# Neural-network predictions for materials that may not exist

We ran ML-DFT-HSE06 on tetragonal CaCl2F8 (I422) and found that its estimated band gap is 5.3 eV.
We ran ML-DFT-HSE06 on tetragonal NiAl2O (P-4m2) and found that its estimated band gap is 0.0 eV.
When hexagonal LiIn8Cu7Te16 (P-6) is calculated with ML-DFT-HSE06, the estimated band gap is 1.0 eV.
When monoclinic CsTcF5 (C2/c) is calculated with ML-DFT-HSE06, the estimated band gap is 3.7 eV.
When rhombohedral YTh2ON3 (R-3m) is calculated with ML-DFT-HSE06, the estimated band gap is 2.3 eV.
When triclinic Na2MoSe2SO13 (P1) is calculated with ML-GW (G0W0@r²SCAN), the estimated band gap is 5.1 eV.
When monoclinic Ca7In2F20 (P21/m) is calculated with ML-DFT-HSE06, the estimated band gap is 7.0 eV.
We ran ML-DFT-HSE06 on monoclinic Cu3P4O6F6 (Cm) and found that its estimated band gap is 2.4 eV.
We ran ML-DFT-HSE06 on Y9HgTaW5O32 (P2) and found that its estimated band gap is 3.8 eV.
When orthorhombic WOCl (Imma) is calculated with ML-DFT-HSE06, the estimated band gap is 1.6 eV.
When tetragonal Ag2BeGeSe4 (I-4) is calculated with ML-DD-RSH-CAM with spin-orbit coupling, the estimated band gap is 2.0 eV.
We ran ML-DFT-HSE06 on Zr2ON2 (P2/c) and found that its estimated band gap is 2.7 eV.
We ran ML-DFT-HSE06 on tetragonal Tl2Sn4Mg3Ge4S16 (I-42d) and found that its estimated band gap is 2.8 eV.
We ran ML-DFT-HSE06 on cubic Li2Hf6CON6 (Fm-3m) and found that its estimated band gap is 0.0 eV.
When FeIn3Al8Sb12 (P1) is calculated with ML-DFT-HSE06, the estimated band gap is 0.9 eV.
When orthorhombic ZnInO3 (Pnma) is calculated with ML-DFT-HSE06, the estimated band gap is 0.2 eV.